- Pb3Cd2O8 (P63mc): ML-HSE06 with spin-orbit coupling where it matters, over all directions electron effective mass m* 0.200 mₑ
- HfAs2O7 (P21/c): ML-DFT (r2SCAN) (remark: without LO-TO splitting) highest Γ-point phonon frequency 1033 cm^-1
- Ba2Ge5N8 (Pmn21): ML-DFT (r2SCAN) ion-clamped dielectric constant 5.13
- SrCa4Mg5(001) (P4/mmm): ML-DFT (r2SCAN) r²SCAN ΔE_ads(O) -2.66 eV
- Ca11Y2Si10(201) (P4/mbm): ML-RPBE DFT (RPBE) adsorption energy for N* -1.31 eV
- La3CrAg3Ge2 (P-62m): ML-DFT (r2SCAN) estimated energy band gap 0.00 eV
- In7BN8 (Cm): ML-DFT (r2SCAN) average linear thermal expansion coefficient at 300 K 4.5 10⁻⁶/K
- crystalline Mo/amorphous HfSiO4 interface, with 7 interfacial O atoms per nm²: ML-DFT (r2SCAN) (remark: a learned potential made the glass) work of separation with slabs frozen at the interface geometry 1.15 J/m²
- MnRuO3 (Pnma): ML-r²SCAN+U (remark: without LO-TO splitting) highest Γ-point phonon frequency 656 cm^-1
- NaTaO3 (P4/mbm): ML-hybrid DFT (HSE06) ion-clamped dielectric constant 4.37
- LuFe4Ge2 (P42/mnm): ML-DFT (r2SCAN) electron-phonon resistivity at 300 K 43.8 μΩ·cm
- amorphous Sb6Te85Se9: ML-r²SCAN+rVV10 (remark: a learned potential made the glass) dens. 5.71 g/cm^3
- Ni2AuGe4 (R-3m): ML-r²SCAN, quasi-harmonic to first order average linear CTE at 300 K (r2SCAN) 14.2 10⁻⁶/K
- Ta24NbMo4C19 (P3m1), interchange of one Nb atom and one Mo atom, charge: 0: ML-DFT (r2SCAN) total energy change on exchanging the positions of two nearby atoms -0.24 eV
- MoCo2Ta (Pnma): ML-revTPSS ΔHf -0.17 eV/atom
- SnSi2O6 (P-31m), neutral O vacancy, O-rich: ML-DFT (r2SCAN) energy of formation 5.16 eV